Machine-learning estimates, not calculations

Calculations on a film of YCu₅ (11-21) on TaNi₃ (010) with ML-estimated r2SCAN+rVV10 yield a work of separation of 4.37 J/m².
Calculations on a film of HfGe₂ (001) on LaCrO₃ (001) with ML-estimated r2SCAN+rVV10 (remark: this method failed a lab check: work of separation) yield a work of separation of 1.63 J/m².
With ML-estimated r2SCAN+rVV10, we obtain for I-43d Cu15Si4(110) on Pmc21 ScAlN2(010) [wurtzite (10-10)] (remark: this method failed a lab check: work of separation) a work of separation of 2.66 J/m².
With ML-estimated r2SCAN+rVV10, we obtain for a film of Na (110) on BaCu₂O₂ (100) (remark: this method failed a lab check: work of separation) a work of separation of 0.71 J/m².
With ML-estimated r2SCAN+rVV10, we obtain for a film of CuSe₂ (101) on CoAl (110) a work of separation of 1.95 J/m².
With ML-estimated r2SCAN+rVV10, we obtain for a film of CoGa (110) on AlB2-type YSi₂ (11-20) a work of separation of 2.45 J/m².
Calculations on a film of FeNi₃ (111) on Be (0001) with ML-estimated r2SCAN+rVV10 yield a work of separation of 4.49 J/m².
Calculations on P63/mmc K3As(10-10) on Pmc21 ScAlN2(100) [wurtzite (11-20)] with ML-estimated r2SCAN+rVV10 yield a work of separation of 0.78 J/m².
Calculations on Fm-3m ErSb(100) on Fd-3m LaRh2(100) with ML-estimated r2SCAN+rVV10 yield a work of separation of 2.11 J/m².
With ML-estimated r2SCAN+rVV10, we obtain for a film of CdAs₂O₆ (10-12) on Rb₂SnCl₆ (100) a work of separation of 0.39 J/m².
Calculations on Fd-3m YPt2(111) on Pa-3 PdSb2(111) with ML-estimated r2SCAN+rVV10 yield a work of separation of 2.78 J/m².
Calculations on a film of Y₂C (0001) on TaO₂ (110) with ML-estimated r2SCAN+rVV10 yield a work of separation of 2.44 J/m².
With ML-estimated r2SCAN+rVV10, we obtain for a film of VTc (111) on MgSiN₂ (010) (remark: this method failed a lab check: work of separation) a work of separation of 3 J/m².
With ML-estimated r2SCAN+rVV10, we obtain for a film of Ti (0001) on Hf₅Si₃ (0001) a work of separation of 4.24 J/m².
Calculations on Im-3m Fe(111) on P6222 NbSi2(0001) with ML-estimated r2SCAN+rVV10 yield a work of separation of 4.13 J/m².
Calculations on a film of LaCuO₃ (11-20) on SrCN₂ (01-12) with ML-estimated r2SCAN+rVV10 (remark: this method failed a lab check: work of separation) yield a work of separation of 1.06 J/m².
With ML-estimated r2SCAN+rVV10, we obtain for a film of CuSe₂ (010) on SiO₂ (001) [I-42d] (remark: this method failed a lab check: work of separation) a work of separation of 0.88 J/m².
With ML-estimated r2SCAN+rVV10, we obtain for a film of BAs (100) on RuSb₂ (101) a work of separation of 1.74 J/m².
With ML-estimated r2SCAN+rVV10, we obtain for a film of Hf₅Ge₃ (10-10) on Ta₂Se₃ (10-1) a work of separation of 2.05 J/m².
Calculations on Fd-3m YNi2(100) on F-43m TiNiSn(110) with ML-estimated r2SCAN+rVV10 (remark: this method failed a lab check: work of separation) yield a work of separation of 3.19 J/m².
With ML-estimated r2SCAN+rVV10, we obtain for a film of TiSi₂ (111) [Fddd] on hexagonal MoS₂ (0001) (remark: this method failed a lab check: work of separation) a work of separation of 0.38 J/m².
With ML-estimated r2SCAN+rVV10, we obtain for a film of NbSb₂ (001) on SiO₂ (110) [I-42d] (remark: this method failed a lab check: work of separation) a work of separation of 1.87 J/m².
With ML-estimated r2SCAN+rVV10, we obtain for a film of WTe₂ (001) on Pd₂Si (10-10) a work of separation of 1.31 J/m².
With ML-estimated r2SCAN+rVV10, we obtain for a film of Ag (100) on InTe (100) a work of separation of 1.16 J/m².